Compound	Symmetry	Method	Electron polaron binding energy Ep [meV]
tetragonal Sr2BeN2	I4/mmm	ML-r2SCAN	74
Nd3Ga5O12	Ia-3d	ML-r2SCAN	107
Zn2TiO4	Cmmm	ML-r2SCAN	178
monoclinic Ni9O2F14	P21/m	ML-r2SCAN	215
tetragonal BaAg2O2	I41/amd	ML-r2SCAN	71
orthorhombic Cd2ZnTe2Se	Cmc21	ML-r2SCAN+rVV10 and r2SCAN	7
SbO(TeO4)	P-1	ML-r2SCAN	130
AgBiMo2O8	I-4	ML-r2SCAN	185
tetragonal MgLa2O4	P4122	ML-r2SCAN	199
monoclinic MnGaSbO6	P2/c	ML-r2SCAN	160
monoclinic Gd2CuTiO6	P21/c	ML-r2SCAN+rVV10 and r2SCAN	183
orthorhombic In2SiSnHgSe8	P21212	ML-r2SCAN	11
Ba3Zn6Si4WO20	C2/m	ML-r2SCAN	227
double perovskite Sr2YSbO6	-	ML-r2SCAN	139
tetragonal Be4Zn3Sn2Te8Se	P4/mmm	ML-r2SCAN+rVV10 and r2SCAN	13
orthorhombic MgMoO4	Fdd2	ML-r2SCAN	333